Surrogate-model predictions

With ML-predicted HSE06, we obtain for the Be-Ag pair (Be_Cd–Ag_Cd) in zinc blende CdTe in F4̄3m a complex binding energy (energy cost of separating the pair) for Ag_Cd[0] + Be_Cd[0] -> (Ag_Cd–Be_Cd)[0] of 0.09 eV. Calculations on Ag on Sn's site next to Mo on Sn's site in rutile SnO2 in P42/mnm with ML-predicted HSE06 yield a complex binding energy (energy cost of separating the pair) for Ag_Sn[-1] + Mo_Sn[+2] -> (Ag_Sn–Mo_Sn)[+1] of 1.48 eV. Calculations on Fe on Ga's site next to Se on O's site in beta-Ga2O3 in C2/m with ML-HSE06 yield a complex binding energy (energy cost of separating the pair) for Fe_Ga[+1] + Se_O[+4] -> (Fe_Ga–Se_O)[+5] of 0.22 eV. With surrogate HSE06, we obtain for the Re-P pair (Re_Si–P_Si) in β-N₄Si₃ a complex binding energy (energy cost of separating the pair) for P_Si[+1] + Re_Si[+1] -> (P_Si–Re_Si)[+2] of -0.41 eV. With ML-predicted HSE06, we obtain for the Si-F pair (Si_W–F_Se) in 2H-Se₂W a complex binding energy (energy cost of separating the pair) for F_Se[+1] + Si_W[-1] -> (F_Se–Si_W)[0] of 1.1 eV. With surrogate HSE06, we obtain for the Hf-Cu pair (Hf_Zn–Cu_Zn) in wurtzite OZn a complex binding energy (energy cost of separating the pair) for Cu_Zn[0] + Hf_Zn[+2] -> (Cu_Zn–Hf_Zn)[+2] of 0.14 eV. With ML-HSE06, we obtain for Sr on Hf's site next to interstitial Li in HfZrO4 in Pc (an ordered alloy) a complex binding energy (energy cost of separating the pair) for Fermi level in the middle of the gap of 0.48 eV. Calculations on the vacancy-As pair (V_As–As_Ga) in zinc blende AsGa in F4̄3m with surrogate HSE06 yield a complex binding energy (energy cost of separating the pair) for As_Ga[+1] + V_As[+1] -> (As_Ga–V_As)[+2] of 0.97 eV. With ML-estimated HSE06, we obtain for Cl on C's site next to O on C's site in C in Fd-3m a complex binding energy (energy cost of separating the pair) for neutral pair from neutral constituents of 6.05 eV. Calculations on the vacancy-Ca pair (V_Al–Ca_Al) in zinc blende AlAs in F4̄3m with ML-HSE06 yield a complex binding energy (energy cost of separating the pair) for Ca_Al[-1] + V_Al[-2] -> (Ca_Al–V_Al)[-3] of -0.17 eV. With ML-HSE06, we obtain for the Te-Te pair (Te_O–Te_O) in quartz (O₂Si) in P3₂21 a complex binding energy (energy cost of separating the pair) for neutral pair from neutral constituents of 0.58 eV. With ML-HSE06, we obtain for the Ti-Nb pair (Ti_Zr–Nb_Zr) in baddeleyite (O₂Zr) a complex binding energy (energy cost of separating the pair) for Fermi level in the middle of the gap of 0.09 eV. Calculations on the S-As pair (S_C–As_C) in zinc blende CSi with surrogate HSE06 yield a complex binding energy (energy cost of separating the pair) for Fermi level at the conduction band minimum of -0.47 eV. Calculations on a vacancy of In next to interstitial Li in zinc-blende InP in F-43m with surrogate HSE06 yield a complex binding energy (energy cost of separating the pair) for neutral pair from neutral constituents of 1.45 eV. Calculations on B on Si's site next to W on Hf's site in HfSiO4 in I41/amd with ML-predicted HSE06 yield a complex binding energy (energy cost of separating the pair) for B_Si[-1] + W_Hf[0] -> (B_Si–W_Hf)[-1] of 0.07 eV. With ML-HSE06, we obtain for the Ni-Na pair (Niᵢ–Naᵢ) in diamond cubic Si a complex binding energy (energy cost of separating the pair) for Fermi level in the middle of the gap of 0.06 eV.